Neural-network predictions for real and hypothetical materials (not simulated directly).

| crystal | space group | functional | ρλ [×10⁻¹⁶ Ω m²] |
|---|---|---|---|
| rhombohedral PtCo<sub>3</sub>Hf<sub>2</sub> | R-3m | ML-r²SCAN | 15 |
| triclinic Mg<sub>2</sub>La<sub>4</sub>Ca | P-1 | ML-r²SCAN | 30 |
| WCoAs2 | Pmn21 | ML-r²SCAN | 22 |
| tetragonal Cu<sub>2</sub>Zr<sub>2</sub>Sc | P4/mbm | ML-r²SCAN | 19 |
| monoclinic Zr<sub>6</sub>Sb<sub>2</sub>PbSe<sub>3</sub> | C2/m | ML-r²SCAN+rVV10 | 25 |
| trigonal LaSe<sub>2</sub> | P-3m1 | ML-r²SCAN+rVV10 | 22 |
| tetragonal ZnAu<sub>6</sub>Mn | P4/mmm | ML-r²SCAN | 12 |
| monoclinic La<sub>2</sub>Nd<sub>6</sub>Th<sub>16</sub>CuSb<sub>4</sub>Ir<sub>3</sub> | Pm | ML-r²SCAN | 30 |
| Pd12CuGe3 | P4/mmm | ML-r²SCAN | 17 |
| hexagonal Zn<sub>3</sub>PdRu<sub>2</sub>Rh<sub>3</sub> | P-62m | ML-r²SCAN | 11 |
| cubic La<sub>6</sub>P<sub>3</sub>SeS<sub>2</sub> | Pm-3m | ML-r²SCAN | 22 |
| cubic PdIrMg<sub>2</sub> | Fm-3m | ML-r²SCAN | 11 |
| tetragonal Al<sub>2</sub>Ni<sub>10</sub>Ge<sub>5</sub>Ir<sub>2</sub>Rh<sub>2</sub> | P4mm | ML-r²SCAN | 20 |
| CaPt8As4 | I4/m | ML-r²SCAN | 23 |
| Ba7NiSn7Pt8 | Amm2 | ML-r²SCAN | 32 |
| orthorhombic AlGaFeMg<sub>2</sub> | P2<sub>1</sub>2<sub>1</sub>2 | ML-r²SCAN | 51 |